Rough figures, taken from calculations and perturbed at random

At the approximate r2SCAN level, the +2 state of the interstitial Si atom in GaAs (zinc-blende) shows a long-range migration barrier (in all three dimensions) of 0.87 eV.
At the approximate HSE06 level, Na substituting for Zn beside Li at a Zn site in wurtzite ZnO shows a ε(-1/-2) referenced to the valence band edge of 1.22 eV.
At the approximate HSE06 level, the nearest-neighbour pair of a single N atom replacing O and substitutional F on the O site in hexagonal GeO2 (remark: F_O–N_O(+1) has rearranged away from the named sites; F_O–N_O(0) has rearranged away from the named sites) shows a transition level above valence band (+1/0) of 1.18 eV.
At the approximate HSE06 level, In on Ge's site next to In on Ge's site in diamond-cubic Ge shows a defect-pair binding energy for In_Ge(-1) + In_Ge(-1) + 2 h⁺ → In_Ge–In_Ge(0) of 0.08 eV.
At the approximate r2SCAN level, the +1 state of interstitial Co atoms in 3C-SiC (unpaired electrons: 2) shows a migration energy (in all three dimensions) of 2.37 eV.
At the approximate HSE06 level, C on Al's site next to Cl on O's site in α-Al2O3 (remark: a lower state of C_Al–Cl_O(+3) may be missing; C_Al–Cl_O can rearrange into a lower defect) shows a binding energy for C_Al(+2) + Cl_O(+1) → C_Al–Cl_O(+3) of 0.5 eV.
According to approximate r2SCAN, In on Ga moving with a neighbouring V_Ga with charge -3 in GaP (F-43m) (zinc-blende) (remark: The r2SCAN search in 216 sites also met a path whose top is at only about 2.1 eV) has a hopping barrier for long-range diffusion (in all three dimensions) of 2.13 eV.
According to approximate r2SCAN, Ga_Zr + V_Zr complex [-5] in ZrO2 (P21/c) (monoclinic) (remark: The guest and the vacancy have formal charges of one sign, so they may repel, and be kept together only by the definition) has a migration barrier (along [0 1 0]) of 2.18 eV.